A fitted model's guesses for real and hypothetical materials (not first-principles results):

When β-Ga₂O₃(100) with a K overlayer is calculated with ML-r²SCAN, the specific interface energy γ_i is -1.2 J m⁻².

When the Ga₀.₉₃₇₅Al₀.₀₆₂₅P/Al₀.₅Ga₀.₅As₀.₄₃₇₅P₀.₅₆₂₅ heterojunction on GaAs(001) is calculated with ML-HSE06 + spin-orbit coupling (remark: this method failed a lab check), the valence band discontinuity ΔE_v (positive if higher in Ga₀.₉₃₇₅Al₀.₀₆₂₅P) is 0.1 eV.

When BiPbKO₃ in P2₁/m is calculated with ML-r2SCAN+rVV10, the estimated band gap is 2.2 eV.

When TlInI₂O₈ in C2/m is calculated with ML-r²SCAN, the electronic part of the relative permittivity (ε_el) is 3.7.

We ran ML-r²SCAN on Zr3Ga7 in C2/m and found that its K_0 is 108 GPa.

We ran ML-r2SCAN+rVV10 on Al₃LaTe₆ in P-1 (remark: without LO-TO splitting) and found that its highest-frequency Γ mode without LO–TO splitting is 372 cm⁻¹.

When 2L-MoO₃ is calculated with ML-r2SCAN+rVV10 (remark: this method failed a lab check), the ideal work of separation is 0.38 J m⁻².

When a-S₀.₄₆Te₀.₂₅Ga₀.₂₃Al₀.₀₆ is calculated with ML-r²SCAN (remark: a learned potential made the glass), the static dielectric constant is 15.

We ran ML-r²SCAN on Zr3Cu4Ni2O12 in P4122 (at 300 K) and found that its lattice thermal conductivity κ_l in the absence of isotopic disorder is 4 W/(m·K).

When In₉Pt₁₃ in C2/m is calculated with ML-r²SCAN, the formation energy is -0.5 eV atom⁻¹.

When Ba₃K₃Sb₂As in P-62m is calculated with ML-r2SCAN+rVV10, the estimated band gap is 1.1 eV.

We ran ML-r2SCAN+rVV10 on a neutral vacancy on the tellurium sublattice (VTe) in Bi₃Sr₃Ba₄KTe₃ in P2₁/m (Te-rich conditions) and found that its defect formation energy is 4.6 eV.

We ran ML-r²SCAN on Mo₄Eu₂O₁₅ (001) in P-1 and found that its surface energy is 0.3 J m⁻².

When Co₃ZnNa₈I₁₂Br₄ in Pc is calculated with ML-r2SCAN+rVV10, the G-modulus is 6 GPa.

When Zn₃S₄F₂ in R32 is calculated with ML-HSE, the estimated band gap is 3.0 eV.

We ran ML-r²SCAN on Al₂BeSi₂O₈ in I4₁/acd (temperature: 300 K) and found that its lattice thermal conductivity κ_l in the absence of isotopic disorder is 25 W/(m·K).

When Zr₃Gd₆N₈F₂ (0001) in R-3m is calculated with ML-r2SCAN+rVV10, the work function Φ is 2.9 eV.

When interstitial Sb in AlSb in F-43m is calculated with ML-r2SCAN+rVV10 with HSE06 band edges (remark: further charges may be stable), the transition level ε(+1/0) measured from the VBM is 0.6 eV.

When P21/c Pd7Se2(001) on P4mm PbTiO3(210) is calculated with ML-r2SCAN+rVV10 with HSE06 band edges (remark: this method failed a lab check), the electron Schottky barrier is 1.3 eV.

We ran ML-r2SCAN with HSE06 band edges on Si(100) with a TiRe overlayer (remark: this method failed a lab check) and found that its electron Schottky barrier is 0.3 eV.

We ran ML-r²SCAN on Au₂Fe₂Sr₂N (20-1) in C2/m and found that its r²SCAN adsorption energy of H₂O is -0.8 eV.

We ran ML-r²SCAN on NbScO₄ in P-62m and found that its r2SCAN-calculated ε_inf is 5.2.

When Bi₂NbCaBaSbO₁₂ in P-31c is calculated with ML-r²SCAN, the estimated band gap is 2.1 eV.

When a-Ge₀.₅₆Te₀.₂₆As₀.₀₉Sb₀.₀₉ is calculated with ML-r2SCAN+rVV10 (remark: a learned potential made the glass), the elastic modulus is 42 GPa.

We ran ML-r²SCAN on La3Y3Sc8Rh8 in Immm and found that its formation energy is -0.7 eV atom⁻¹.

When 2L-CoCl₂ is calculated with ML-r2SCAN+rVV10 (remark: this method failed a lab check), the ideal work of separation is 0.21 J m⁻².

We ran ML-r²SCAN on the interchange of one Ga atom and one Cr atom in GaCr₃C in Cmcm (charge: 0) and found that its formation energy of a close antisite pair is 2.2 eV.

When Rh2Ge on β-Ga2O3(100) is calculated with ML-r²SCAN, the specific interface energy γ_i is 1.8 J m⁻².

When the (110) surface of Y2Al3Si in Pmm2 is calculated with ML-RPBE, the adsorption energy of atomic sulfur at the GGA-RPBE level is -2.2 eV.

We ran ML-r²SCAN on Mo₂ZnBaO₈ (0001) in P-3m1 and found that its surface energy is 0.4 J m⁻².

When BiCuN₂Se₆ in R3 is calculated with ML-G0W0@HSE06 with spin-orbit coupling, the estimated band gap is 1.4 eV.

When Ta3Zn on amorphous Al2O3 is calculated with ML-r²SCAN (remark: a learned potential made the glass; this method failed a lab check), the WF_eff is 3.9 eV.